{"compound": "triclinic Pr2Mn3Sb4S12", "space_group": "#2", "method": "ML-r2SCAN meta-GGA", "remark": "without LO-TO splitting", "highest zone-center phonon frequency [cm⁻¹]": 327}
{"compound": "orthorhombic Co4In3Au", "space_group": "#65", "method": "ML-r2SCAN+rVV10", "shear modulus [GPa]": 55}
{"compound": "amorphous InAgS (atomic ratio In:Ag:S = 28:8:64)", "method": "ML-r2SCAN+rVV10", "remark": "a learned potential made the glass", "density [g/cm³]": 4.39}
{"compound": "Sc3Ag/ZrO2", "method": "ML-r2SCAN meta-GGA", "remark": "a learned potential made the glass; this method failed a lab check", "effective work function [eV]": 3.60}
{"compound": "tetragonal Cs2Zn25Te26", "space_group": "#115", "method": "ML-r2SCAN+rVV10", "predicted band gap [eV]": 1.32}
{"compound": "orthorhombic GaCrSe3", "space_group": "#62", "system": "neutral V_Cr center, Cr-rich chemical potentials", "method": "ML-r2SCAN+rVV10", "formation energy [eV]": 4.59}
{"compound": "orthorhombic Ba6ZnCd2Sb6", "space_group": "#59", "method": "ML-HSE06 hybrid DFT", "formation energy [eV per atom]": -1.04}
{"compound": "amorphous Al–Si–Y–O–N (14.9 at.% Al, 14.5 at.% Si, 9.8 at.% Y, 49.8 at.% O and 10.9 at.% N)", "method": "an ML model of a learned potential", "density [g/cm³]": 3.45}